# Values estimated by a neural network for materials that may not exist

amorphous Al$_{17.8}$Hf$_{15.2}$Ti$_{3.3}$O$_{63.7}$
functional: ML-r2SCAN+rVV10
remark: a learned potential made the glass
formation energy per atom: -3.5 eV/atom

Ir(111) on MoN(10−10) (δ-MoN structure)
functional: ML-r2SCAN+rVV10
remark: this method failed a lab check
separation work: 3.3 J/m²

In0.125Ga0.875As/GaAs0.125P0.875 on GaAs(001)
functional: ML-HSE06 + SOC
remark: this method failed a lab check
conduction band step from In$_{0.125}$Ga$_{0.875}$As to GaAs$_{0.125}$P$_{0.875}$: 0.2 eV

(InH4)2CrCl5·H2O [Pnma]
functional: ML-r2SCAN+U+rVV10
ΔH$_{f}$: -0.7 eV/atom

amorphous C50H50 at 1.731 g/cm³
functional: ML-r2SCAN+rVV10
remark: a learned potential made the glass
formation energy per atom: 0.1 eV/atom

Rh (110)/GdAlO$_{3}$ (110) interface
functional: ML-r2SCAN+rVV10 with HSE06 band edges
remark: this method failed a lab check; 4f levels left out
n-type SBH: 3.6 eV

CsRb4MgSeF11 [Cc]
functional: ML-r²SCAN
effective mass of electrons: 8 m_e

InSn [I4122], In and Sn on each other's sites, charge: 0
functional: ML-r²SCAN
E$_{f}$ (close antisite pair): 0.2 eV

monoclinic Ag$_{2}$UO$_{2}$S$_{2}$ [No. 12]
functional: ML-HSE06
predicted band gap: 1.8 eV

monoclinic BaAs$_{3}$ [No. 12], C incorporated on the As sublattice
functional: ML-HSE06
remark: further charges may be stable
(0/-) charge transition level above the VBM: 0.3 eV

MgGa2S4 [P21/m]
functional: ML-r2SCAN+rVV10
effective hole mass: 1.1 m_e

hexagonal Ca$_{2}$La$_{3}$Ga$_{3}$ (11-20) surface [No. 193]
functional: ML-r²SCAN
γ$_{surf}$: 0.8 J/m²